- AlPtZn4 (space group C2/m): ML-r²SCAN free-carrier plasma frequency 6.75 eV
- LiN4TaW (space group P-1): ML-r²SCAN ΔH_f -0.86 eV per atom
- Cr3CuLa4O12 (space group P-1): ML-HSE06 estimated band gap 1.73 eV
- Al-Hf-O-N glass (cation ratio Al:Hf = 50:50, N/(N+O) = 0.1): ML-r2SCAN with HSE06's shift (remark: a learned potential made the glass; this method failed a lab check) estimated E_g (Tauc) 4.72 eV
- MgZrAs2Se6 (space group R3): ML-HSE06 electronic part of the relative permittivity (ε_el) 9.4
- Ca3Cl2O4Si (space group Cmm2): ML-r²SCAN low-frequency dielectric constant 9.9
- Ba3C2La6O16 (space group P-1), neutral barium vacancy defect (v_{Ba}), Ba-rich: ML-r²SCAN E_f 7.77 eV
- WCo (space group Pnma), (100) surface: ML-r²SCAN workfunction 4.63 eV
- BeCl4InRb (space group P21/m): ML-HSE06 estimated band gap 4.66 eV
- KZnGaSe3 (space group Cm), (010) surface: ML-r2SCAN+rVV10 E_vac − E_VBM 5.31 eV
- NbO20Sb4V3 (space group P2): ML-GW (G₀W₀@r2SCAN) estimated band gap 3.50 eV
- Si–As–S glass (4 at.% Si, 44 at.% As and 52 at.% S): ML-r2SCAN+rVV10 (remark: a learned potential made the glass) Young's modulus E 15.3 GPa